Machine-learning estimates, not calculations

formula, method, remark, work of separation [J/m^2]
ErSb (100) grown on Hf2N2S (0001), ML-estimated r2SCAN+rVV10, this method failed a lab check: work of separation, 1
AuSn (0001) grown on CoSi2 (111), ML-estimated r2SCAN+rVV10, -, 2.2